{"compound": "OC5NH5Cl3", "space_group": "P-1", "method": "ML-r2SCAN+rVV10", "hole effective mass [m_0]": 6}